According to ML-DFT-r2SCAN, TiCaSi2O7 [C2, no. 5] has a band strength A of the most intense IR absorption of 2591 km/mol. At the ML-r2SCAN+SOC level, Sr2TeS [I41/amd] shows a spin-splitting strength α in the conduction band of 0.0000 eV Å. At the ML-DFT-r2SCAN level, Ge2Cu2HfS5 [C2/m, no. 12] shows a vibrational zero-point energy of 33.9 meV per atom. According to ML-DFT-r2SCAN, ZnCN2 [R-3m, no. 166] (at 300 K) has a frequency ω at which the normalized cumulative κL reaches 90% of 233 cm⁻¹. According to ML-DFT-r2SCAN, PdLa2SiO6 [C2/m, no. 12] has a bulk modulus under hydrostatic loading of 129 GPa. According to ML-DFT-r2SCAN, InLa3O6 [R-3, no. 148] has a predicted minimum direct band gap with spin-orbit coupling of 4.10 eV. At the ML-DFT-r2SCAN level, Au2CoMg4 [R-3m, no. 166] shows an ε″(633 nm) of 22.1. At the ML-r2SCAN+U+rVV10 shifted to the HSE06 gap level, CsCoTlCl6 [C2, no. 5] shows a direct absorption onset at α = 10 μm⁻¹ of 3.45 eV. According to ML-r2SCAN, of the electrons alone, at long wavelengths, VNb2GaO8 [P21212, no. 18] has an index of refraction (n) of 2.43. At the ML-r2SCAN+rVV10 with HSE06 band edges level, P42/mnm RuO2(101) on Fm-3m MgO(100) (remark: this method failed a lab check) shows a barrier height ΦBp of 2.26 eV. According to ML-DFT-r2SCAN, Cu8In3VZr5 [Imm2, no. 44] has a ν of 0.299. According to ML-DFT-r2SCAN, SrCa2LaGe2Au2 [F-43m, no. 216] has a reflectance at the dip minimum of 42.7 %.